Estimated by a model fitted to DFT

P4/nmm HfSiS(001) on P4132 Ta3Al2C(100); surrogate r2SCAN+rVV10; work of separation (WoS) 1.69 J/m^2